Learned estimates of DFT results for real and hypothetical materials:

[ML-r2SCAN] Fe–Nb–P metallic glass (51 at.% Fe, 11 at.% Nb and 38 at.% P) (remark: a learned potential made the glass; the modulus is about 15% above a fully relaxed glass's): Young's modulus (Y) = 155 GPa